Estimates from a network trained on simulations for possibly hypothetical materials.

1. Pt3Te4 contact on Ge(110): ML-r²SCAN with HSE06 band edges (remark: this method failed a lab check) Schottky barrier to the conduction band 0.7 eV
2. ZrAs contact on O-terminated diamond(110): ML-r²SCAN with HSE06 band edges (remark: this method failed a lab check) Schottky barrier to the conduction band 3.4 eV
3. Nb3Au on ZnO(0001): ML-r²SCAN with HSE06 band edges (remark: this method failed a lab check) Schottky barrier to the conduction band -0.7 eV
4. PtTe on β-Ga2O3(001): ML-r²SCAN with HSE06 band edges (remark: this method failed a lab check) Schottky barrier to the conduction band 1.2 eV
5. YPt3 on β-Ga2O3(100): ML-r²SCAN with HSE06 band edges (remark: this method failed a lab check) Schottky barrier to the conduction band 0.4 eV
6. Ta2Ni contact on AlGaAs2(110): ML-r²SCAN with HSE06 band edges (remark: this method failed a lab check) Schottky barrier to the conduction band 0.8 eV
7. PtSi on Ge(110): ML-r²SCAN with HSE06 band edges (remark: this method failed a lab check) Schottky barrier to the conduction band 0.6 eV
8. ZrIr2 contact on Cd2SeTe(110): ML-r²SCAN with HSE06 band edges (remark: this method failed a lab check) Schottky barrier to the conduction band -0.3 eV
9. EuSi2 contact on AlGaN2(0001): ML-r²SCAN with HSE06 band edges (remark: this method failed a lab check) Schottky barrier to the conduction band 0.9 eV
10. YZn12 contact on InGaP2(001): ML-r²SCAN with HSE06 band edges (remark: this method failed a lab check) Schottky barrier to the conduction band 0.7 eV
11. IrSn2 contact on Si(110): ML-r²SCAN with HSE06 band edges (remark: this method failed a lab check) Schottky barrier to the conduction band 0.7 eV
12. V3Sb contact on AlGaAs2(001): ML-r²SCAN with HSE06 band edges (remark: this method failed a lab check) Schottky barrier to the conduction band 0.9 eV
13. Ta2Co on diamond(110): ML-r²SCAN with HSE06 band edges (remark: this method failed a lab check) Schottky barrier to the conduction band 4.3 eV
14. W2B on β-Ga2O3(100): ML-r²SCAN with HSE06 band edges (remark: this method failed a lab check) Schottky barrier to the conduction band 0.3 eV
15. VPt contact on β-Ga2O3(-201): ML-r²SCAN with HSE06 band edges (remark: this method failed a lab check) Schottky barrier to the conduction band 0.0 eV
16. HfNi2Ga contact on GaAs(110): ML-r²SCAN with HSE06 band edges (remark: this method failed a lab check) Schottky barrier to the conduction band 0.5 eV